Machine-learning estimates, not calculations

Q: What does surrogate r2SCAN+rVV10 give for R-3m NaInSe2 (01-12) deposited on P-3m1 Pr2O2S (0001)?
A: The work of separation is 0.56 J/m².

Task: estimate the surrogate r2SCAN+rVV10 result for I4/mcm W2B(211) on P-3m1 Ag2F(10-10).
Answer: work of separation 2.43 J/m²

Q: What does surrogate r2SCAN+rVV10 give for P63/mmc Be (10-10) deposited on Pnma SnS (100) (remark: this method failed a lab check: work of separation)?
A: The work of separation is 0.78 J/m².

Task: estimate the surrogate r2SCAN+rVV10 result for I4/mcm Zr2Si (101) deposited on I-4 ZnAl2Se4 (100) (remark: this method failed a lab check: work of separation).
Answer: work of separation 1.43 J/m²

Task: estimate the surrogate r2SCAN+rVV10 result for P-6m2 LiPd (10-10) deposited on Fm-3m Co (100).
Answer: work of separation 3.14 J/m²

Task: estimate the surrogate r2SCAN+rVV10 result for P63/mmc Er(0001) on Pm-3m MgAu(111).
Answer: work of separation 2.83 J/m²

Q: What does surrogate r2SCAN+rVV10 give for Pnma PtSi(100) on P63/mmc Ti2GaC(0001)?
A: The work of separation is 4.47 J/m².

Q: What does surrogate r2SCAN+rVV10 give for I4/mmm In (110) deposited on Fm-3m NaH (100) (remark: this method failed a lab check: work of separation)?
A: The work of separation is 0.42 J/m².